Estimates, from a fitted model

# ML-estimated lattice constant a [Å]; ML-estimated bulk modulus [gigapascals]; ML-estimated formation enthalpy [eV/atom]
CsPb (I41/acd) = 12.1 12.0 -0.35
rhombohedral Sr0.4Ba0.6FeSnP3O12 (R-3) = 8.9 78 -2.49
ScAsRh (P-62m) = 6.7 140 -1.16
rhombohedral Li6WO6 (R-3m) = 6.6 88 -2.33
hexagonal Mg3InSb3 (P63/m) = 7.4 37.3 -0.35
cubic Na3TaSe4 (I-43m) = 8.3 21.7 -1.13
SnSb2Te3.97Se0.03 (R-3m) = 4.29 32.3 -0.21
hexagonal Pr0.15La0.85B2Ir3 (P6/mmm) = 5.84 237 -0.63
trigonal Si0.1Nb2.9Cl8 (P-3m1) = 7.5 27.1 -1.52
Mn2.21Fe0.79Sn (P63/mmc) = 5.89 75 -0.06
LiYbAg2P2 (P-3m1) = 4.32 78 -0.69
hexagonal HoAuC (P63mc) = 3.93 131 -0.49
Rb2MoF6 (Fm-3m) = 7.1 21.8 -2.91
tetragonal TaGe3 (I4/mmm) = 4.06 139 -0.20
Cd0.43Ag3.57 (Fm-3m) = 7.9 98 -0.02
cubic Cd5In2Te8 (F-43m) = 6.5 32.2 -0.46
hexagonal Ce3Ag0.81SnO6.65S0.35 (P63) = 9.7 120 -2.99
Bi0.75La0.25ClO (P4/nmm) = 4.13 57 -1.92
cubic BaSrZnWS6 (Fm-3m) = 9.4 45.1 -1.42
hexagonal Ti3Al0.54Ga0.46 (P63/mmc) = 5.95 110 -0.31
tetragonal AuBr4Cu (P-42c) = 6.28 13.7 -0.36
hexagonal DyMgCu (P-62m) = 7.4 59 -0.22
CrSiAg6O8 (I41/amd) = 7.6 90 -1.08
cubic Ca1.7Y0.22F1.3 (Fm-3m) = 7.4 45.4 -2.56